Estimates for ideal, clean interfaces

According to estimated r2SCAN+rVV10, an orthorhombic Y3Ge4 (001)/hexagonal Si3N4 (10-10) stack (remark: this method failed a lab check: work of separation) has a work of separation of 2.34 J/m^2. At the estimated r2SCAN+rVV10 level, a rock-salt KF (100)/tetragonal InGaSb2 (100) [zincblende (110)] stack shows a work of separation of 0.27 J/m^2.